Estimates for ideal, clean interfaces

cubic sodium chloride (100) covered by orthorhombic Bi2GeO5 (110) was studied in ML-predicted r²SCAN+rVV10, where its ideal work of separation equals 0.24 J/m2. Within ML-predicted r²SCAN+rVV10, P63/mmc NiSb(10-11) on Pm-3m KMgF3(100) (remark: this method failed a lab check: work of separation) is found to have an ideal work of separation of 0.67 J/m2.